Machine-learning estimates, not calculations

| crystal | space group | case | method | result |
|---|---|---|---|---|
| monoclinic HfO2 | P21/c, #14 | defect pair of Cu at the Hf position and Ca at the Hf position | surrogate HSE06 | pairing energy for Ca_Hf′′ + Cu_Hf′ ⇌ (Ca_Hf-Cu_Hf)′′′ (> 0 is attractive) 0.29 eV |
| α-Al2O3 | R-3c | Be on Al's site next to Re on Al's site | ML-predicted HSE06 | pairing energy for Be_Al′ + Re_Al•• ⇌ (Be_Al-Re_Al)• (> 0 is attractive) 1.24 eV |